We used a machine-learned model to estimate what the named method would give for every value below; these are not calculations or measurements. Some random noise has been added.

For a system consisting of the Au(111)/Mo-ended CuAl2-type Mo2B(001) stack with 13.1 atoms of O per square nanometre between the layers (remark: not checked against measurements), the estimated r2SCAN relaxed work of separation (cost per unit area of detaching the film, with the impurity on the more favourable face) is about 0.1 J/m².
Estimated HSE06 pair binding energy for Te substituting for As as a nearest neighbour of a single P atom replacing Al in zinc-blende AlAs (remark: all defects neutral): 1.0 eV.
For a system consisting of one Li atom in an interstitial position directly beside a single Hf atom replacing Si in SiGe, ordered as zinc blende (the real alloy is random), the estimated HSE06 pairing energy (isolated neutral defects minus neutral pair, positive if bound) is 0.1 eV.
Entry for the nearest-neighbour pair of the Cr_i defect and Li substituting for Ge in SiGe (F-43m): estimated HSE06 binding energy (drop in energy from two distant neutral defects to one neutral pair) = 2.6 eV.
The estimated HSE06 functional places the neutral-pair binding energy for interstitial Pd directly beside a single Bi atom replacing Te in CdTe at 1.2 eV.
For a system consisting of the Bi(0001)/ZrO2(001) (baddeleyite structure) stack with Al at a dose of 7.5e14 cm^-2 between the layers (remark: not checked against measurements), the estimated r2SCAN work of adhesion (energy per area to part the interface into relaxed surfaces, leaving the impurity where the energy is lower) is about 0.8 J/m².
In estimated HSE06, the binding energy (separated minus paired, all defects neutral) associated with the nearest-neighbour pair of the B-on-Si substitution and Cr on the Ge sublattice in SiGe (F-43m) is about 0.2 eV.
Estimated r2SCAN+rVV10 | Au(001) deposited over 11.3 F atoms per square nanometre on Si-ended CoSi(111) (FeSi structure) (remark: this method has passed no lab check, and failed one on pairs that react) | relaxed separation work (lower of the values for leaving the impurity on the film or on the substrate) | 0.5 J/m²
The estimated HSE06 prediction for the neutral-pair binding energy (positive when the pair is more stable than its separate neutral parts) of substitutional Cd on the In site immediately neighbouring Na on the In sublattice in In2O3 (Ia-3) is about 0.4 eV.
The segregation energy (minimum dopant energy over interface sites minus its energy within the semiconductor) for the N_Si substitutional defect at the buried interface of ZrMo2 (relaxed from COD 1522745)-covered Si(001) (remark: an idealized interface), according to estimated r2SCAN, is -3.3 eV.
Evaluating the segregation energy per atom (most stable interface position minus a position inside the semiconductor) for the Fe_i defect in the interfacial region of Ni3Ge/Si(110) (remark: an idealized interface) with estimated r2SCAN gives -2.29 eV.
Evaluating the incremental binding energy (separate cluster and interstitial minus the combined complex, all neutral) for the defect in silicon made by adding an extra Cu atom between lattice sites to a cluster of three B substituted next to a vacancy with estimated HSE06 gives 2.9 eV.
For the pairwise binding energy of W substituting for Al and a single Sn atom replacing Al side by side in θ-Al2O3 (remark: all defects neutral), estimated HSE06 yields about -0.5 eV.
